# Predictions of a model fitted to DFT (not first-principles results)

With ML-r2SCAN, we obtain for VRh on AlAs(110) an interfacial energy of 0.52 J/m^2.